Neural-network predictions for materials that may not exist (not first-principles results)

crystal & space group & theory & remark & result \\
\hline
zinc-blende ZnTe(100)/antifluorite K$_2$Te(111) stack & - & ML-r2SCAN+rVV10 & this method failed a lab check & work of interfacial separation 0.45 J m⁻² \\
AlAuTiZn(102) surface & Pmmm & ML-r2SCAN & - & r²SCAN ΔE$_{ads}$(O) -2.23 eV \\
Cl$_2$HLi$_3$ & P-3m1 & ML-r2SCAN+rVV10 & - & m$_e$* 0.68 m0 \\
AlCoCu$_2$O$_4$ & P-3m1 & ML-r2SCAN+U & - & m$_e$* 1.18 m0 \\
Co$_5$FeGe$_2$ & Fd-3m & ML-PBEsol & - & bulk modulus B$_0$ 224 GPa \\
melt-quenched amorphous N-Mg-Y (33 at.% Mg and 18 at.% Y, balance N, 2.666 g/cc) & - & ML-r2SCAN & a learned potential made the glass & total dielectric constant (electronic + ionic) 14.4 \\
B$_2$K$_3$Na$_3$P$_4$ & C2/c & ML-HSE06 & - & high-frequency dielectric constant 4.29 \\
Ac$_8$Ga$_2$Mo$_3$N$_{15}$(201) surface & Cmme & ML-r2SCAN & - & surface formation energy 1.03 J m⁻² \\